# Surrogate-model predictions for real and hypothetical materials (not simulated directly)

formula; space group; system; functional; remark; result
ThAg₂P₂; No. 164; silver-site strontium; ML-HSE06; further charges may be stable; (+1/0) CTL above the VBM 1.23 eV
RaO₂; No. 166; -; ML-r2SCAN; -; hole mass 2.56 m0
KTaO₃/Pb₀.₅Ba₀.₅SnO₃ heterostructure grown on GdScO₃(001); -; -; an ML model of a dielectric-dependent hybrid+SOC; this method failed a lab check; CBO (Ba₀.₅Pb₀.₅SnO₃ relative to KTaO₃) -0.32 eV
monoclinic SrNb₂O₆ (010) on top of hexagonal SrP (101̄0); -; -; ML-r2SCAN+rVV10; this method failed a lab check; W_sep 1.31 J/m2
CaGe₂Ga₂; No. 129; -; ML-r2SCAN; -; intraband plasma frequency 5.74 eV
Ti₂Ge₃Si; No. 20; neutral vacancy on the silicon sublattice, at the Si-rich extreme; ML-r2SCAN; -; ΔEf 1.84 eV
Hf₅Ga₉Sn₆; No. 2; -; ML-r2SCAN; -; intraband plasma frequency 3.82 eV
Cu₂MgGeO₄; No. 10; temperature: 300; ML-r2SCAN; -; isotropic average of the lattice thermal conductivity tensor at room temperature without isotopic disorder (phonon Boltzmann equation, r2SCAN meta-GGA) 25.5 W/m-K
CsLi2Yb(VO4)2; P-3m1; -; ML-r2SCAN and HSE06; -; high-frequency dielectric constant 3.10
Cu₃Ga₇Se₁₂; No. 8; -; ML-r2SCAN; -; predicted bandgap 0.51 eV
NiSn6Pt3Pb18Au8; P-3m1; -; ML-r2SCAN; -; predicted bandgap 0.00 eV
Zn (0001)/Ga₂O₃ (011̄2) (corundum type); -; -; ML-r2SCAN+rVV10; this method failed a lab check; W_sep 0.91 J/m2
AgSnVO5; C2/c; (11-1) surface; ML-r2SCAN+rVV10; -; ionization potential (IP) 6.47 eV
melt-quenched amorphous Te-Si-Ge (17 at.% Si and 8 at.% Ge, balance Te); -; -; ML-r2SCAN+D3; a learned potential made the glass; form. energy 0.06 eV/atom
Cs₃Tl₃Co₂Te₆RhSe₁₂; No. 5; -; ML-r2SCAN; -; formation enthalpy -0.48 eV/atom
NaNpN₂; No. 12; -; ML-r2SCAN; -; shear modulus G 43.1 GPa
melt-quenched amorphous yttrium zirconium oxide (Y₀.₇₂Zr₀.₂₈O₁.₆₄); -; -; ML-r2SCAN+rVV10; a learned potential made the glass; Young's modulus of elasticity 120 GPa
In₃₁BiO₃₂; No. 107; -; ML-r2SCAN; -; shear modulus G 25.7 GPa
(100) BaBiO₂F surface; No. 11; from the bulk band edges; ML-r2SCAN; -; ionization potential (IP) 5.42 eV
Na2Li8O5; C2/m; -; ML-r2SCAN; -; hole mass 3.3 m0
amorphous Zn₀.₆Ti₀.₄O₁.₀₂N₀.₂₅/InAs; -; -; ML-r2SCAN with hybrid band edges; "a learned potential made the glass; this method failed a lab check"; CBO (Zn₀.₆Ti₀.₄O₁.₀₂N₀.₂₅ relative to InAs) 2.19 eV
MgSn₂; No. 166; paired Mg-on-Sn and Sn-on-Mg antisites, charge: 0; ML-r2SCAN; -; antisite pair formation energy (nearby sites) 0.79 eV
NiAl on Ge(111); -; -; ML-r2SCAN with HSE06 band edges; this method failed a lab check; Schottky barrier Φn 0.56 eV
Cs4Al3Ti4BO16; I-42m; -; ML-r2SCAN; -; isotropic average of the lattice thermal conductivity tensor at room temperature without isotopic disorder (phonon Boltzmann equation, r2SCAN meta-GGA) 1.38 W/m-K